Predictions of a model fitted to DFT.

Formula	Space group	Case	Method	Surface energy [J/m2]
Cu4ScZn	Cmm2, no. 35	(110) surface plane	ML-r²SCAN	1.6
CsMg4	Fmmm, no. 69	(001) surface plane	ML-r2SCAN+rVV10	0.2
Cs2Rb4S9Sn3	Cm, no. 8	(010) surface plane	ML-r²SCAN	0.2
BGd2O2	I4/mmm, no. 139	(001) surface plane	ML-r²SCAN	1.0
hafnium chloronitride	R-3m, no. 166	(0001) surface plane	ML-r²SCAN	0.1
ZnAl2SiP4	Pmn21	(230) surface	ML-r²SCAN	0.9
Ta2Pt	P42/mnm	(100) surface	ML-r²SCAN	2.8
Au2B	P4_2/mnm, no. 136	(100) surface plane	ML-r²SCAN	0.7
CaLi2N3P	C2/c, no. 15	(110) surface plane	ML-r²SCAN	1.1
Bi2SnO	R-3m	(0001) surface	ML-r²SCAN	0.2
BaNaSn	Pnma, no. 62	(101) surface plane	ML-r²SCAN	0.4
C4NbTh3	Pm-3m, no. 221	(210) surface plane	ML-LDA	1.4